According to ML-DFT-r2SCAN, TeIr2Pd8 in P-1 has a product of electrical resistivity ρ and carrier mean free path λ of 14.8 ×10⁻¹⁶ Ω m².
According to ML-r²SCAN+rVV10, iodosyl sulfate in C2/c has a tensile modulus of 45.6 GPa.
According to ML-r²SCAN+rVV10, Sn₂MgCaN₄ in R3̄m has a conduction-band effective mass along c of 0.235 m_0.
At the ML-r²SCAN+rVV10 shifted to the HSE06 gap level, BaCaTeSe in C2/c shows an energy at which direct absorption first reaches 1 per micrometre of 2.97 eV.
At the ML-r²SCAN+rVV10 level, non-crystalline C₅₅H₄₅ (at.%, ρ = 1.914 g/cm³) (remark: a learned potential made the glass; the potential biases the coordination) shows an average atomic coordination of 3.4.
According to ML-DFT-r2SCAN, potassium tetratungstate in C2/m has a band gap E_g neglecting spin-orbit coupling (r2SCAN) of 2.49 eV.
At the ML-r²SCAN+rVV10 level, InSb₃ in Cmmm shows a product of electrical resistivity ρ and carrier mean free path λ of 10.9 ×10⁻¹⁶ Ω m².
At the ML-r²SCAN+rVV10 level, FeRb₃Se₃ in P2₁/c shows an elastic constant C33 of 31 GPa.
At the ML-r²SCAN+U level, MnBi₂BaO₆ in R3 shows a tensile modulus of 63 GPa.
According to ML-DFT-HSE06, ReMgCl₆ in P3₁12 has an estimated E_g^dir of 3.02 eV.
At the ML-DFT-r2SCAN level, PdCu₂La in Cmcm shows a product of bulk resistivity and mean free path (ρ_0λ) along the optimal axis of 13.8 ×10⁻¹⁶ Ω m².
At the ML-DFT-r2SCAN level, HfScN₂ in R3̄m shows an atomic volume of 11.4 Å^3/atom.